BaSrPdHg in #166 by ML-r2SCAN+rVV10 → shear modulus 8.1 GPa
Fe9Co4Si8Rh3 in #12 by ML-DFT (r2SCAN) → bulk modulus 209 GPa
glassy B37Co45P6Si12 by ML-DFT (r2SCAN) (remark: a learned potential made the glass) → density 6.58 g/cm³
Si0.09375Ge0.90625/GaAs0.125P0.625Sb0.25 on Ge(001) by ML-HSE06 with spin–orbit coupling (remark: this method failed a lab check) → hole barrier from the first layer into the second 0.39 eV
Fr2Cs2K2TlInBr12 in #148 by ML-r2SCAN+rVV10 → hole mass 7.3 m_e
glassy Zr0.81La0.1Lu0.09OxNy (N/(N+O) = 0.29) by ML-r2SCAN with HSE06's shift (remark: a learned potential made the glass; this method failed a lab check) → predicted Tauc gap 3.41 eV
Rb3La2CeO6 in #14 by ML-r2SCAN+U → mean electron effective mass 0.69 m_e
CsBi(CO3)2 in #4 by ML-DFT (r2SCAN) → static dielectric constant 11.1
Mg7ZnCo8N8 in #115, (2 0 1)-oriented surface by ML-DFT (r2SCAN) → surface energy 1.40 J/m2
CuInZrSe3 in P21/m, Zr on In's site by ML-r2SCAN with HSE06 band edges (remark: further charges may be stable) → transition level above valence band (0/-1) 0.93 eV
WSe2(0001) [P6_3/mmc] contacted by Nb2GaC(0001) [P6_3/mmc] by ML-r2SCAN+rVV10 with HSE06 band edges (remark: this method failed a lab check) → electron barrier 0.55 eV
Y10In3Si14Ag in #191 by ML-DFT (r2SCAN) (remark: without LO-TO splitting) → highest zone-center phonon frequency 432 cm-1
Sr2LuAl14In11N16 in P4/nmm by ML-DFT (r2SCAN) → bulk modulus 86 GPa
BaPtMn in #129 by ML-DFT (r2SCAN) → formation energy -0.59 eV/atom
Al3Ag2Zn2 in #139, (1 0 7)-oriented surface by ML-DFT (r2SCAN) → work function 4.33 eV
Cs2NaAl(CN)6 in #14 by ML-DFT (r2SCAN) → static dielectric constant 5.00
amorphous SiO2/HfO2 stack with an oxide layer whose cations are 75% protactinium and 25% holmium by ML-DFT (r2SCAN) (remark: a learned potential made the glass; this method failed a lab check; the HfO2 is largely crystalline) → threshold shift -0.149 V
WC/GaSb(110) Schottky junction by ML-DFT (r2SCAN) → interface energy 2.47 J/m²
NaIn(CO3)2 in #148 by ML-DFT (r2SCAN) → static dielectric constant 6.8
zirconium in #194, vanadium dissolved at low concentration by ML-DFT (r2SCAN) → heat of solution from its element 0.63 eV
V3Si on SiGe(001) by ML-r2SCAN with HSE06 band edges (remark: this method failed a lab check) → electron barrier 0.63 eV
glassy As27Si15Te58 by ML-r2SCAN with HSE06's shift (remark: a learned potential made the glass; this method failed a lab check) → predicted Tauc gap 0.84 eV
CaRhBi2 in #129 by ML-DFT (r2SCAN) → formation energy -0.54 eV/atom
HgZn4Se5 in #156, (11-20)-oriented surface by ML-DFT (r2SCAN) → ionization energy 5.78 eV
Ta18Ir7 in #139 by ML-DFT (r2SCAN) → formation energy -0.48 eV/atom
K0.5Ag0.5Ta0.5Nb0.5O3/La0.5Bi0.5In0.5Y0.5O3 interface, (001) orientation, at the in-plane lattice constant of La0.5Bi0.5In0.5Y0.5O3 by an ML model of a dielectric-dependent hybrid with spin–orbit coupling (remark: this method failed a lab check) → electron barrier from the first layer into the second 1.45 eV
Sc3Ti/a-ZrO2 interface by ML-DFT (r2SCAN) (remark: a learned potential made the glass) → unrelaxed work of separation 5.01 J/m²
amorphous Al49B29Si22 oxynitride with 10% N by ML-DFT (r2SCAN) (remark: a learned potential made the glass) → static dielectric constant 6.12
Cu2CdSiTe2Se2 in #42, Al_{Si} by ML-hybrid DFT (HSE06) (remark: further charges may be stable) → transition level above valence band (0/-1) 0.04 eV
Zn24SnHg6S31 in #44 by ML-hybrid DFT (HSE06) → predicted band gap 1.14 eV
Na2SrFeV2O8 in #12 by ML-hybrid DFT (HSE06) → electronic permittivity 3.70
Zr3Ti4Cu2Si6 in #59 by ML-DFT (r2SCAN) → plasma frequency 2.36 eV